ML-r²SCAN+U gives a (112)-oriented surface of CaAc₂O₄ (Pnma) (from the bulk band edges) an ionization energy of 4.55 eV.
ML-HSE06 predicts that a (112̄0)-oriented surface of K₃C₆O₂N₈H (R3m) (from the bulk band edges) has an ionization energy of 6.77 eV.
ML-r2SCAN predicts that the (11-20) surface of Sc2AlInS3O3 (R3m) (from the bulk band edges) has an ionization energy of 5.66 eV.
ML-r²SCAN+rVV10 gives a (010)-oriented surface of Cs₂NaRhF₆ (P1) (from the bulk band edges) an ionization energy of 4.62 eV.
ML-HSE06 predicts that a (102̄)-oriented surface of SrHfO₃ (P2₁/c) (from the bulk band edges) has an ionization energy of 6.15 eV.
ML-HSE06 predicts that a (120)-oriented surface of Li₃Ag₂Al₅S₁₀ (Pna2₁) (from the bulk band edges) has an ionization energy of 6.87 eV.
ML-r²SCAN+rVV10 predicts that a (001)-oriented surface of Ga₂CdPtTe₄ (I4̄2m) (from the bulk band edges) has an ionization energy of 4.68 eV.
ML-r2SCAN predicts that the (11-20) surface of Bi6TeO12 (R-3) (from the bulk band edges) has an ionization energy of 5.13 eV.
ML-HSE06 predicts that a (011̄2)-oriented surface of CaSb₄Te₇ (P3̄m1) (from the bulk band edges) has an ionization energy of 4.56 eV.
ML-HSE06 gives the (001) surface of TlCrF4 (P21/c) (from the bulk band edges) an ionization energy of 6.84 eV.
ML-HSE06 gives a (110)-oriented surface of Ba₃As₄ (Fdd2) (from the bulk band edges) an ionization energy of 3.58 eV.
ML-r2SCAN gives a (0001)-oriented surface of KPt₂S₃ (R3̄m) (from the bulk band edges) an ionization energy of 3.40 eV.
ML-HSE06 predicts that the (001) surface of CuSe6Br2 (P-1) (from the bulk band edges) has an ionization energy of 6.14 eV.
ML-r²SCAN+rVV10 gives the (10-1) surface of BaSb2 (P21/c) (from the bulk band edges) an ionization energy of 3.49 eV.
ML-r²SCAN+rVV10 predicts that a (001)-oriented surface of Cs₆Ti₃In₈I₁₂Cl₁₄ (I4/mmm) (from the bulk band edges) has an ionization energy of 4.97 eV.
ML-r2SCAN predicts that the (021) surface of Ba2Mg3O5 (Cmcm) (from the bulk band edges) has an ionization energy of 3.54 eV.